Read every value below as a machine-learned estimate of what the stated method would give, not as a calculation or measurement. Some random noise has been added.

In this work, the relaxed work of separation (cost per unit area of detaching the film, with the impurity on the more favourable face) for β-gallia-structured Ga<sub>2</sub>O<sub>3</sub>(100) coated with Os(0001), with 1.9 atoms of O per square nanometre at the boundary (remark: not checked against measurements) at the estimated DFT (r2SCAN) level is about 0.14 J m-2.
Question: For the Mo(110)-on-Mo-terminated SrMoO<sub>3</sub>(001) interface carrying 6.4 atoms of O per square nanometre (remark: not checked against measurements), what is the separation energy per unit area (after relaxation, impurity kept on the side that minimizes the energy) in estimated DFT (r2SCAN)? Answer: about 1.2 J m-2.
If you need the work of separation for WB(112) coated with NiAl(110), with C at an areal density of 4.3 nm^-2 at the boundary (remark: not checked against measurements), estimated DFT (r2SCAN) gives about 2.52 J m-2.
If estimated DFT (r2SCAN) is used for rock salt-structured TaN(001) covered first with a sheet density of 1.1e15 Al atoms per cm² and then with Na(110) (remark: not checked against measurements), the resulting relaxed separation work is 0.6 J m-2.
With exchange and correlation described by estimated DFT (r2SCAN), the relaxed work of separation (impurity left on the energetically preferred surface) for Ag(111) bonded to Pd<sub>2</sub>Si(10-11) with 3.5 atoms of S per square nanometre in between (remark: not checked against measurements) is 1.09 J m-2.
Here the relaxed separation work (lower of the values for leaving the impurity on the film or on the substrate) for the Mo(110)/TaN-terminated Ta<sub>2</sub>N(10-11) interface after the addition of 14.1 atoms of B per square nanometre (remark: this method has passed no lab check, and failed one on pairs that react) is given by estimated r2SCAN+rVV10 as 3.91 J m-2.
The work of separation that estimated r2SCAN+rVV10 assigns to Sn(100) in contact with Ta<sub>2</sub>O<sub>5</sub>(100) across an interface containing Si at an areal density of 12.2 nm^-2 (remark: this method failed a lab check: a work of adhesion's change between two substrates) is about 0.6 J m-2.
The interfacial work of separation (both surfaces relaxed, impurity retained by the one that binds it more strongly) that estimated DFT (r2SCAN) assigns to Cu<sub>3</sub>Au(111) on IrO<sub>2</sub>(101) with 8.2 atoms/nm² of H trapped beneath the film (remark: not checked against measurements) is 1.38 J m-2.
